Surrogate-model predictions

At the estimated HSE06 level, As occupying one In site next to the I-on-P substitution in ZB InP shows a binding energy in the neutral charge state of 0.95 eV.

According to surrogate HSE06, the Al_W-V_W complex in 2H-WS2 (P63/mmc) has a neutral binding energy of 1.03 eV.

At the ML-HSE06 level, the complex formed by the silicon self-interstitial and a vanadium interstitial in Si (remark: shallow levels aren't counted) shows a (+/0) donor level below the conduction band of 0.36 eV.

According to ML-predicted HSE06, a single Br atom replacing O next to Sn occupying one Ga site in β-Ga2O3 has a binding energy for E_F pinned at the conduction band's bottom of -0.83 eV.

At the ML-HSE06 level, N on the O site beside B substituting for Al in α-Al2O3 shows a pair binding energy for a Fermi level at the valence band's top of 1.71 eV.

According to surrogate HSE06, the N_O-N_O complex in monoclinic HfO2 (P21/c) (remark: shallow levels aren't counted) has a +2/+1 charge-state transition energy above the VBM of 2.41 eV.

At the estimated HSE06 level, Te on the C sublattice in the first coordination shell of the Pt-on-C substitution in 4H-SiC shows a fixed-charge binding energy (q = -1) of 0.93 eV.

According to surrogate HSE06, tin on the germanium site next to substitutional zinc on the germanium sublattice in quartz-type GeO2 has a binding energy (positive if they attract) (Fermi level at mid-gap) of 0.05 eV.

According to estimated HSE06, the nearest-neighbour configuration of Pt on the Ge sublattice and an interstitial C atom in zinc-blende SiGe (F-43m) (an ordered alloy) has a binding energy of the complex formed via Pt_Ge(-1) + C_i(-1) → Pt_Ge–C_i(-2) of 1.24 eV.

According to ML-estimated HSE06, C replacing an As atom next to Hf substituting for Ga in zinc-blende GaAs has a complex binding energy, C_As(-1) + Hf_Ga(+1) → C_As–Hf_Ga(0) of 0.5 eV.

At the estimated HSE06 level, In-site Mn with an adjacent In vacancy, q = -3 in bixbyite In2O3 shows a kinetic barrier to long-range diffusion of 2.04 eV.

According to estimated HSE06, the F_Ge-Si_Ge complex in germanium has a binding energy of the +1 complex of 0.4 eV.

At the surrogate HSE06 level, the 1NN complex of substitutional Mg on the Si site with O substituting for Si in α-quartz SiO2 (remark: shallow levels aren't counted) shows a transition level above valence band (-2/-4) of 6.6 eV.

According to ML-HSE06, the Be_Ga-Ta_Ga complex in CuAu-I ordered InGaAs2 (an ordered alloy) has a binding energy when E_F lies at the conduction band's bottom of 0.32 eV.

At the ML-HSE06 level, the Li_i defect with La substituting for Zr as its nearest neighbour in baddeleyite (ZrO2) (remark: shallow levels aren't counted) shows a location of ε(+2/+1) above the valence band edge of 0.27 eV.

At the ML-HSE06 level, Se on O's site next to a vacancy of Zn in wurtzite ZnO (remark: shallow levels aren't counted) shows a 0/-1 charge-state transition energy above the VBM of 1.79 eV.

According to ML-estimated HSE06, Sb on B moving with a neighbouring V_B carrying total charge -1 in zinc-blende BAs has a kinetic barrier to long-range diffusion of 3.96 eV.

At the estimated HSE06 level, Cd on the Sc sublattice directly beside substitutional Cd on the Sc site in C-type Sc2O3 (remark: shallow levels aren't counted) shows a transition level above valence band (0/-2) of 1.42 eV.

At the ML-HSE06 level, Ga at a site normally held by Sn and Ag at a site normally held by Sn side by side in rutile SnO2 (P42/mnm) shows a binding energy of the 0 complex of 0.96 eV.

At the ML-estimated HSE06 level, the C_As-Mg_Al complex in zinc-blende AlAs shows a pair binding energy at total charge -1 of -0.05 eV.

At the surrogate HSE06 level, the V_N-Be_i complex in beta-Si3N4 (P63/m) shows a stabilization energy of the pair in v_N(-1) + Be_i(+2) → v_N–Be_i(+1) of 3.72 eV.

According to ML-predicted HSE06, the Li_Cu-Zr_Cu pair in cuprite (Cu2O) (remark: shallow levels aren't counted) has a +1/0 charge-state transition energy above the VBM of 1.73 eV.

At the estimated HSE06 level, Cd on Y's site next to interstitial Co in bixbyite Y2O3 shows an energy released by the reaction Cd_Y(-1) + Co_i(+2) → Cd_Y–Co_i(+1) of 1.19 eV.

At the ML-predicted HSE06 level, Ga replacing an O atom paired with Na substituting for Si in orthorhombic Si2N2O (remark: shallow levels aren't counted) shows a E(-2/-3) − E_VBM of 5.35 eV.

According to ML-predicted HSE06, the Ce_O-Se_O pair in ceria (CeO2) (Fm-3m) (remark: shallow levels aren't counted) has a (+5/+3) level measured from the valence band maximum of 2.26 eV.

According to surrogate HSE06, Ga on La's site next to interstitial N in hexagonal La2O3 (remark: shallow levels aren't counted) has a ε(-1/-3) above the valence band maximum of 4.48 eV.

According to estimated HSE06, a missing carbon atom paired with a copper interstitial in diamond (remark: shallow levels aren't counted) has a thermodynamic -1/-2 level above the valence band of 4.71 eV.

At the ML-predicted HSE06 level, As on N's site next to Ga on Al's site in w-AlN shows a stabilization energy of the pair in As_N(0) + Ga_Al(0) → As_N–Ga_Al(0) of 0.14 eV.

According to ML-predicted HSE06, a complex of a Li atom occupying a Ga site and a Sn_Ga substitution in wurtzite GaN (P63mc) (remark: shallow levels aren't counted) has a transition level for +1/0 relative to the VBM of 0.22 eV.

According to surrogate HSE06, the O_N-Co_i complex in cubic BN (remark: shallow levels aren't counted) has a transition level above valence band (+2/+1) of 3.06 eV.

According to estimated HSE06, the 1NN complex of substitutional Y on the Ti site with Mo at a site normally held by Ti in anatase TiO2 has a Fermi-level-dependent binding energy at the host's own trapped hole's level of -0.31 eV.

According to ML-HSE06, the first-neighbour pair formed by Lu on the Hf sublattice and Mg occupying one Hf site in hafnon, HfSiO4 has a pair binding energy (Lu_Hf(-1) + Mg_Hf(-2) → Lu_Hf–Mg_Hf(-3)) of -0.61 eV.